Zn2CrAs2SeO2 (P-1); ML-r2SCAN+rVV10 (remark: without LO-TO splitting); top zone-centre optical mode: 550 cm-1
PaRhKS3 (010) surface (No. 63); ML-r2SCAN; surface energy per unit area: 0.29 J/m2
amorphous TeO2–SiO2–TiO2–BaO (58 mol% TeO2, 25 mol% SiO2, 12 mol% TiO2, 5 mol% BaO); ML-r2SCAN+rVV10 (remark: a learned potential made the glass); per-atom formation energy: -1.90 eV atom⁻¹
Bi4Au3Lu3 (111) surface (No. 220); ML-r2SCAN; E_vac − E_VBM: 4.39 eV
CuBe2GaSe4 (I-42m); ML-r2SCANh; electronic part of the relative permittivity (εel): 6.48
crystalline Mo3Pt/a-HfO2 gate stack, interfacial oxygen 4.5 nm⁻²; ML-r2SCAN (remark: a learned potential made the glass); work of separation with slabs frozen at the interface geometry: 2.99 J/m2
ZrH on β-Ga2O3(-201); ML-r2SCAN; energy per unit interface area: -4.43 J/m2
Cr2S2ClBr (No. 25); ML-r2SCAN+rVV10; hole eff. mass: 0.80 m0
BiAgTl2 (No. 225); ML-r2SCAN+rVV10 (remark: without LO-TO splitting); top zone-centre optical mode: 105 cm-1
amorphous La2O3–ZnO–MgO–Al2O3 (50.4 mol% La2O3, 24.8 mol% ZnO, 20.2 mol% MgO, 4.7 mol% Al2O3); ML-r2SCAN+rVV10 (remark: a learned potential made the glass); per-atom formation energy: -3.26 eV atom⁻¹
Ni3Se8 (10-14) surface (No. 148); ML-r2SCAN; workfunction: 5.22 eV
Zr6MgN (No. 2); ML-r2SCAN; formation energy from the elements: -0.45 eV atom⁻¹